Neural-network predictions for known or invented materials:

Calculations on MgSnAs2 [P-4m2] (evaluated at temperature T = 300 K) with ML-r²SCAN+rVV10 yield a median group velocity vg of the heat carriers of 2.22 km s⁻¹. Calculations on Zn3CuSnTe2O12 [P1] (evaluated at temperature T = 300 K) with ML-r²SCAN yield a median group velocity vg of the heat carriers of 2.94 km s⁻¹. Calculations on MgNb2S2O4 [I4/m] (evaluated at temperature T = 300 K) with ML-r²SCAN yield a median group velocity vg of the heat carriers of 3.34 km s⁻¹. With ML-r²SCAN, we obtain for Bi2Cu2O5 [C2/m] (evaluated at temperature T = 300 K) a median group velocity vg of the heat carriers of 1.97 km s⁻¹. With ML-r²SCAN+rVV10, we obtain for C10H5FO3 [P-1] (evaluated at temperature T = 300 K) a median group velocity vg of the heat carriers of 2.52 km s⁻¹. Calculations on MgSnN2 [Pna21] (at 300 K) with ML-r²SCAN yield a median group velocity vg of the heat carriers of 3.41 km s⁻¹. With ML-r²SCAN+rVV10, we obtain for Mg3P2 [P-3m1] (evaluated at temperature T = 300 K) a median group velocity vg of the heat carriers of 3.65 km s⁻¹. With ML-r²SCAN+rVV10, we obtain for RbTlTe2 [I4/mcm] (evaluated at temperature T = 300 K) a median group velocity vg of the heat carriers of 1.26 km s⁻¹. With ML-r²SCAN, we obtain for Ba2LaSbO6 [Fm-3m] (evaluated at temperature T = 300 K) a median group velocity vg of the heat carriers of 2.29 km s⁻¹. Calculations on RbBa2TlO5 [Immm] (evaluated at temperature T = 300 K) with ML-r²SCAN yield a median group velocity vg of the heat carriers of 2.00 km s⁻¹. Calculations on Ca3MgTe4 [R-3m] (at 300 K) with ML-r²SCAN+rVV10 yield a median group velocity vg of the heat carriers of 1.96 km s⁻¹. Calculations on HfMn7SeS8 [P21/c] (at 300 K) with ML-r²SCAN yield a median group velocity vg of the heat carriers of 2.13 km s⁻¹.